Estimated by a model fitted to DFT

R-3 NaBiO3(0001) on Cmc21 Si2N2O(100) by ML-r2SCAN+rVV10 => separation work 0.53 J m-2
P6422 TaSi2(10-10) on Fd-3m YIr2(111) by ML-r2SCAN+rVV10 => separation work 4.56 J m-2
hexagonal WC (10-10) covered by tetragonal Hf$_{2}$Si (001) by ML-r2SCAN+rVV10 => separation work 5.47 J m-2
Fm-3m HfC(100) on Cmcm ZrSi(010) by ML-r2SCAN+rVV10 => separation work 2.02 J m-2
Pt (111) coating on MoB$_{2}$ (01−12) by ML-r2SCAN+rVV10 (remark: this method has passed no lab check, and failed one on pairs that react) => ideal work of separation (W$_{sep}$) 4.08 J m-2
orthorhombic CaZrO$_{3}$ (010) covered by hexagonal NbN (10-10) by ML-r2SCAN+rVV10 (remark: this method failed a lab check: work of separation) => separation work 1.62 J m-2
cubic Fe$_{3}$Al (100) covered by tetragonal Ti$_{2}$N (210) by ML-r2SCAN+rVV10 => separation work 4.33 J m-2
Fm-3m Au(100) on Fm-3m Ni(111) by ML-r2SCAN+rVV10 => separation work 3.32 J m-2
hexagonal Ru (0001) covered by tetragonal ZrS (001) by ML-r2SCAN+rVV10 => separation work 2.24 J m-2
hexagonal Li$_{3}$N (11-20) covered by hexagonal Ti (10-10) by ML-r2SCAN+rVV10 (remark: this method failed a lab check: work of separation) => separation work 2.9 J m-2
Im-3m Cr(111) on R-3c Al2O3(0001) by ML-r2SCAN+rVV10 (remark: this method failed a lab check: work of separation) => separation work 2.17 J m-2
orthorhombic Sr$_{3}$GeO (010) covered by hexagonal MgTe (10-10) by ML-r2SCAN+rVV10 => separation work 1.17 J m-2
hexagonal Ru (10-11) covered by hexagonal Ti$_{2}$GaC (0001) by ML-r2SCAN+rVV10 => separation work 6 J m-2
orthorhombic HfSi (001) covered by tetragonal Ti$_{5}$Te$_{4}$ (100) by ML-r2SCAN+rVV10 => separation work 1.28 J m-2
cubic Na$_{3}$OCl (100) covered by tetragonal CoPt (101) by ML-r2SCAN+rVV10 (remark: this method failed a lab check: work of separation) => separation work 1.02 J m-2
trigonal Sb$_{2}$Te (0001) covered by hexagonal ScB$_{2}$ (10-11) by ML-r2SCAN+rVV10 => separation work 1.09 J m-2
Co(0001) on PtSi(011) (MnP structure) by ML-r2SCAN+rVV10 (remark: this method has passed no lab check, and failed one on pairs that react) => ideal work of separation (W$_{sep}$) 3.22 J m-2
cubic Pd$_{13}$Te$_{3}$ (111) covered by cubic LaNi$_{2}$ (111) by ML-r2SCAN+rVV10 => separation work 3.38 J m-2
tetragonal Ba$_{2}$OTe (001) covered by tetragonal VNi$_{3}$ (001) by ML-r2SCAN+rVV10 (remark: this method failed a lab check: work of separation) => separation work 1.11 J m-2
tetragonal ThCl$_{4}$ (001) covered by tetragonal InGaAs$_{2}$ (001) [zincblende (100)] by ML-r2SCAN+rVV10 => separation work 0.32 J m-2
cubic Na$_{2}$Te (110) covered by hexagonal ZrTe (10-10) by ML-r2SCAN+rVV10 (remark: this method failed a lab check: work of separation) => separation work 0.28 J m-2
rhombohedral NaErS$_{2}$ (10-14) covered by cubic TbN (100) by ML-r2SCAN+rVV10 => separation work 1.03 J m-2
cubic Li$_{2}$Te (111) covered by cubic PrMg$_{2}$ (111) by ML-r2SCAN+rVV10 (remark: this method failed a lab check: work of separation) => separation work 0.69 J m-2
cubic Cs$_{2}$TeCl$_{6}$ (100) covered by orthorhombic Cd$_{2}$GeAs$_{4}$ (001) by ML-r2SCAN+rVV10 => separation work 0.27 J m-2
Fd-3m ZnGa2O4(100) on I4/m Ba2CaWO6(110) by ML-r2SCAN+rVV10 => separation work 2.08 J m-2
hexagonal LiPd (10-10) covered by cubic LaMg$_{2}$ (100) by ML-r2SCAN+rVV10 => separation work 2.78 J m-2
orthorhombic KCuO$_{2}$ (110) covered by hexagonal PtSb (10-10) by ML-r2SCAN+rVV10 (remark: this method failed a lab check: work of separation) => separation work 0.48 J m-2
tetragonal ZrO$_{2}$ (101) covered by W (111) (Pm-3n) by ML-r2SCAN+rVV10 (remark: this method failed a lab check: work of separation) => separation work 2.81 J m-2
orthorhombic Rb$_{2}$PtS$_{2}$ (011) covered by cubic TaC (100) by ML-r2SCAN+rVV10 (remark: this method failed a lab check: work of separation) => separation work 0.51 J m-2
tetragonal VNi$_{3}$ (101) covered by cubic VRh$_{3}$ (110) by ML-r2SCAN+rVV10 => separation work 5.4 J m-2
rhombohedral Bi$_{2}$Te$_{3}$ (0001) covered by tetragonal MoB (001) by ML-r2SCAN+rVV10 (remark: this method failed a lab check: work of separation) => separation work 0.87 J m-2
cubic Pt (111) covered by orthorhombic Cu$_{2}$GeTe$_{3}$ (101) by ML-r2SCAN+rVV10 => separation work 2.21 J m-2